# A fitted model's guesses for known or invented materials

## Ni3CaGe2 (space group P63/mmc, hexagonal)
ML-r²SCAN results
ρ(300 K): 12.0 μΩ·cm

## NiFeAs (space group P4/nmm, tetragonal)
ML-GGA-PBEsol results
ρ(300 K): 37.1 μΩ·cm

## Ni4InZn4Hf (space group I4/mmm, tetragonal)
ML-r²SCAN results
ρ(300 K): 18.5 μΩ·cm

## HgZnPd (space group Cmcm, orthorhombic)
ML-r²SCAN results
ρ(300 K): 11.1 μΩ·cm

## Ta2Hf2C3 (space group P4/ncc, tetragonal)
ML-r²SCAN results
ρ(300 K): 26.7 μΩ·cm

## Ta8Sc9C4N12 (space group C2/m, monoclinic)
ML-r²SCAN results
ρ(300 K): 37.6 μΩ·cm

## Rh2Si (space group I4/mcm)
ML-r²SCAN results
ρ(300 K): 25.6 μΩ·cm

## Cr3PRu3Rh4W21 (space group P-6m2, hexagonal)
ML-r²SCAN results
ρ(300 K): 33.0 μΩ·cm